Formula; Symmetry; Case; Functional; Remark; Result
Rb4BaHgGe2S8; C2/c, #15; -; ML-r2SCAN+rVV10, quasi-harmonic to first order; -; average linear CTE at 300 K (r2SCAN) 24.2 ×10⁻⁶ K⁻¹
Si0.63La0.21Ta0.13Al0.03O1.945 glass; -; -; ML-HSE06 hybrid DFT; a learned potential made the glass; estimated E_g (with band tails) 5.49 eV
C dissolved in Al at 650 K; -; -; ML-r2SCAN meta-GGA; -; Gibbs energy of GB segregation -0.47 eV
Ca2SnS4; I-42d, #122; -; ML-r2SCAN and r2SCAN+rVV10; -; static dielectric constant κ 14.0
amorphous Sb5Ge2B90S3; -; -; ML-r2SCAN+rVV10; a learned potential made the glass; mass density 4.63 g/cm3
BiOs2O6; C2/c, #15; Os_Bi + Bi_Os antisite pair, charge: 0; ML-r2SCAN meta-GGA; -; defect formation energy E_form of a closely spaced antisite pair 4.08 eV
Im-3m Na(110) on Fm-3m Al(111), fit 3; -; -; ML-r2SCAN+rVV10; this method failed a lab check; work of interfacial separation 0.95 J m-2
PbHf0.25Ge0.75O3/LaAl0.75Sc0.25O3 on SrTiO3(001); -; -; an ML model of a dielectric-dependent hybrid + spin-orbit coupling; this method failed a lab check; E_v(PbHf0.25Ge0.75O3) - E_v(LaAl0.75Sc0.25O3) 0.82 eV
1L-α-In2Se3 (octahedral In down)/Ag (110) interface; -; -; ML-r2SCAN+rVV10; -; work of separation without relaxation 0.91 J m-2
Cu5RuAl6; C2/m, #12; -; ML-r2SCAN meta-GGA; -; G 72 GPa
YMg11Ag; C2/m, #12; Y_Ag + Ag_Y antisite pair, charge: 0; ML-r2SCAN meta-GGA; -; defect formation energy E_form of a closely spaced antisite pair 1.74 eV
NbAs (001) [I4_1md]/La2O3 (0001) [P-3m1]; -; -; ML-r2SCAN+rVV10; this method failed a lab check; work of interfacial separation 1.98 J m-2